compound & symmetry & system & method & remark & result \\
\hline
Y$_{3}$Mg$_{4}$AlIr$_{4}$Pd$_{5}$ & Fmmm & - & ML-r2SCAN, quasi-harmonic to first order & - & mean linear thermal expansion at 300 K by r2SCAN 10.8 10⁻⁶/K \\
MgCN$_{2}$ & R$\bar{3}$m & Mg-site Li & ML-DD-RSH-CAM & further charges may be stable & transition level above valence band (0/-1) 1.14 eV \\
Zr$_{3}$InS & Cmcm & - & ML-r²SCAN & - & plasma energy in r2SCAN 3.03 eV \\
In$_{0.25}$Ga$_{0.75}$As$_{0.75}$Sb$_{0.25}$/gallium arsenide, pseudomorphic on InP(001) & - & - & ML-HSE06 + SOC & this method failed a lab check & hole barrier from the first layer into the second 0.09 eV \\
Gd$_{2}$MgHfO$_{6}$ & P2$_{1}$/m & - & ML-HSE06 & - & predicted band gap 5.80 eV \\
La4Si2O7Se3 & I41/amd & Ga on Si's site, in the growth that favours it most & ML-r2SCAN with HSE06 band edges & further charges may be stable & formation energy with Fermi level in mid gap -0.17 eV \\
Li2Cu2O3 & Pnnm & interstitial H & ML-HSE06 & further charges may be stable & transition level above valence band (0/-1) 2.44 eV \\
Ga2NpO5 & P-1 & - & ML-r2SCAN+U & without LO-TO splitting & highest zone-center phonon frequency 745 cm-1 \\
LaNdSc2Ru4 & R3m & - & ML-r²SCAN & - & formation energy -0.27 eV/atom \\
a-ZrO$_{2}$–copper interface, interfacial oxygen 4.5 nm⁻² & - & - & ML-r²SCAN & a learned potential made the glass; this method failed a lab check & effective work function 5.11 eV \\
Ca$_{2}$NBr & R$\bar{3}$m & (11$\bar{2}$3) face & ML-r2SCAN+rVV10 & - & ionization energy 4.02 eV \\
P21/m HfSe3(001) on Pm-3m TlBr(110), fit 2 & - & - & ML-r2SCAN+rVV10 & this method failed a lab check & work of separation 0.29 J/m² \\
Y2MgO6 & P42/mnm & (310) surface, from the bulk band edges & ML-HSE06 & - & ionization energy 6.53 eV \\
Hf3Ta on amorphous Al2O3 & - & - & ML-r²SCAN & a learned potential made the glass & unrelaxed work of separation 3.98 J/m² \\
CuGaO$_{2}$ & R$\bar{3}$m & Cu-site Mg & ML-r2SCAN with HSE06 band edges & further charges may be stable & transition level above valence band (+1/0) 2.28 eV \\
Y$_{3}$AuGa$_{2}$ & P4/mmm & - & ML-r²SCAN & - & plasma frequency 3.61 eV \\
Ba2Pt3O8 & R-3m & (20-25) surface, from the bulk band edges & ML-r²SCAN & - & ionization energy 4.11 eV \\
ZnPdSi₃ & I4mm & - & ML-PBEsol + SOC & - & phonon-limited resistivity at 300 K 21.7 μΩ cm \\
Y$_{5}$Si$_{3}$ & P6$_{3}$/mcm & (30$\bar{3}$4) face & ML-r²SCAN & - & work function 3.24 eV \\
Mg$_{5}$CuP$_{3}$ & P6$_{3}$/mcm & (0001) face & ML-r²SCAN & - & surface energy 0.71 J/m2 \\
R-3 Y6WO12(01-12) on P63/mmc WSe2(0001) & - & - & ML-r2SCAN+rVV10 with HSE06 band edges & - & valence offset (film less substrate) -1.15 eV \\
C$_{16}$Sn$_{10}$F$_{4}$O$_{6}$Zn & P$\bar{1}$ & - & ML-HSE06 & - & predicted band gap 1.84 eV \\
amorphous HfO$_{2}$–SiO$_{2}$–La$_{2}$O$_{3}$ (48.9 mol% HfO$_{2}$, 40 mol% SiO$_{2}$, 11.1 mol% La$_{2}$O$_{3}$) & - & - & ML-r2SCAN+rVV10 & a learned potential made the glass & density 6.23 g/cm³ \\
niobium disilicide/AlGaN$_{2}$(10$\bar{1}$0) & - & - & ML-r2SCAN with HSE06 band edges & this method failed a lab check & electron barrier 1.43 eV \\
amorphous In$_{2}$O$_{3}$–SnO$_{2}$–SiO$_{2}$ (51.5 mol% In$_{2}$O$_{3}$, 24.2 mol% SnO$_{2}$, 24.2 mol% SiO$_{2}$) & - & - & ML-r2SCAN+rVV10 & a learned potential made the glass & Young's modulus 103 GPa \\
Mn dissolved in Ni at 450 K & - & - & ML-r²SCAN & - & free energy of segregation to grain boundaries -0.22 eV \\
ZrCr5Ge2 & P-4m2 & - & ML-r²SCAN & - & plasma frequency 2.58 eV \\
Ca$_{2}$SiO$_{4}$ & Pnma & Ca diffusing interstitially, ion charge: 2, path: the easiest & ML-HSE06 on a learned potential's paths & - & migration barrier 0.72 eV \\
Cr$_{2}$Ir$_{3}$C & P$\bar{3}$m1 & - & ML-r2SCAN+rVV10 & - & predicted band gap 0.00 eV \\
In$_{2}$SiO$_{5}$ & Pbcm & - & ML-r2SCAN and HSE06 & - & electronic permittivity 3.30 \\
amorphous Ge39Si21Sb4Te29S7 & - & - & ML-r2SCAN+D3 & a learned potential made the glass & formation energy 0.03 eV/atom \\
Ba$_{7}$Sr$_{14}$Cu$_{13}$Ni$_{3}$Pt$_{7}$ & P$\bar{1}$ & - & ML-r²SCAN & - & predicted band gap 0.00 eV \\